This document contains no calculations or measurements, only machine-learned estimates of what each named method would give. Some random noise has been added.

With ML-predicted r2SCAN+rVV10, the impurity-modified work of separation for the Be(0001)/MoB2(10-14) boundary decorated with 2.9e14 titanium atoms per square centimetre (remark: this method has passed no lab check, and failed one on pairs that react) is about 2.31 J m-2.
Modelling RuAl(110) bonded to Sr-terminated SrZrO3(101) with 4.5 atoms/nm² of fluorine in between (remark: not checked against measurements) with ML-predicted r2SCAN meta-GGA, one finds that the work of separation (relaxed separated slabs minus the joined interface, per unit area, with the impurity on its preferred side) is 0.68 J m-2.
The ML-predicted r2SCAN meta-GGA prediction for the work of separation (relaxed, with the impurity staying on whichever surface gives the lower energy) of an interface holding 1.2e15 carbon atoms per square centimetre between Pd(111) and BeAl2O4(100) (remark: not checked against measurements) is 0.47 J m-2.
ML-predicted r2SCAN+rVV10 puts the work of separation for the Ag(111)/IrO2(110) interface with 7.9e14 atoms/cm² of carbon (remark: this method has passed no lab check, and failed one on pairs that react) at 0.7 J m-2.
The ML-predicted r2SCAN+rVV10 prediction for the relaxed separation work (lower of the values for leaving the impurity on the film or on the substrate) of the Pd(111)-on-α-cristobalite-structured SiO2(101) interface carrying 1.2e15 fluorine atoms per square centimetre (remark: this method failed a lab check: a work of adhesion's change between two substrates) is 0.9 J m-2.
ML-predicted r2SCAN+rVV10 predicts the relaxed separation work (lower of the values for leaving the impurity on the film or on the substrate) for the Hf(0001)/Pd2Si(11-21) boundary decorated with carbon at 4.7 atoms per nm² (remark: this method has passed no lab check, and failed one on pairs that react) to be 2.90 J m-2.
We consider the interface between CuAu(101) and YB6(111) containing carbon at a coverage of 1/3 ML (remark: not checked against measurements), for which the ML-predicted r2SCAN meta-GGA relaxed work of separation is 1.4 J m-2.
